Machine-learning estimates, not calculations

corundum aluminium oxide, vacancy-assisted diffusion of substitutional Zn on Al sites, -3 charge state by surrogate r2SCAN meta-GGA => migration barrier 2.44 eV
3C-carborundum, vacancy-assisted diffusion of substitutional Li on C sites, +1 charge state by surrogate HSE06 hybrid DFT => migration barrier 4.45 eV